ML estimates (not simulated directly).

Sc3GaO6 (Ia-3, #206) by ML-r2SCAN → distance to the next valence band 0.00 eV
CsHIBr (Cm, #8) by ML-r²SCAN+rVV10 → distance to the next valence band 0.04 eV
K2HgCl4 (Pbam, #55) by ML-r²SCAN+rVV10 → distance to the next valence band 0.00 eV
Cs5SiP3 (Pnma) by ML-r²SCAN+rVV10 → distance to the next valence band 0.00 eV
K4ZnCdSnGe (Amm2, #38) by ML-r2SCAN → distance to the next valence band 0.54 eV
C8H8FNS2 (P2_1/c, #14) by ML-r²SCAN+rVV10 → distance to the next valence band 0.00 eV
Ge14H4Se12 (P-1, #2) by ML-r²SCAN+rVV10 → distance to the next valence band 0.17 eV
Nb12WO33 (C2, #5) by ML-r2SCAN → distance to the next valence band 0.01 eV
RbNa2BS3 (Pmmn) by ML-r2SCAN → distance to the next valence band 0.01 eV
Sc3Te4O10Cl5 (C2/m, #12) by ML-r²SCAN+rVV10 → distance to the next valence band 0.06 eV
ScHf(CN2)2N (P1, #1) by ML-r²SCAN+rVV10 → distance to the next valence band 0.55 eV
Rb2TlF5 (P4/mmm, #123) by ML-r2SCAN → distance to the next valence band 0.14 eV
Ba3CaTi2N6 (P-3m1, #164) by ML-r2SCAN → distance to the next valence band 0.03 eV
BeZnSi2As4 (I-4, #82) by ML-r2SCAN → distance to the next valence band 0.00 eV
Rb2SrCdCl6 (Fm-3m, #225) by ML-r²SCAN+rVV10 → distance to the next valence band 0.00 eV
Se3H3CuPt2 (P2_1/c, #14) by ML-r²SCAN+rVV10 → distance to the next valence band 0.04 eV